Estimates, from a fitted model

For each compound: ML-estimated highest phonon frequency [cm⁻¹]; ML-estimated volume per atom [Å³]; ML-estimated Debye θ [K]
Lu0.71Ho0.29VO4 = 906 13.02 408
CsAg0.04Cu0.96Cl3 = 300 27.1 162
RbAuO = 538 23.7 151
Na2PdN2 = 854 14.06 362
HfNb3NCl16 = 663 26.8 169
CoNi2O3 = 484 9.35 551
Cu0.06Zn0.94Cr2Se4 = 301 20.7 273
CsPb0.13Sn0.87I3 = 101 45.9 117
Cs6Eu3HgCl13 = 227 36.6 140
Sr2ZnSbAs = 214 29.6 247
monoclinic Ta4Pt3Te16 [C2/m] = 207 26.5 164
SrReH9 = 2084 9.66 317
EuAs4HO12 = 1362 12.77 358
Ca6MnO8 = 555 13.20 600
K2CoO2 [P-3m1] = 611 19.44 268
Mn0.7Fe0.3CO3 = 1467 10.34 501
Cl6Tl2W [Fm-3m] = 348 26.3 135
CaRu0.56Pt0.44O3 = 674 11.30 440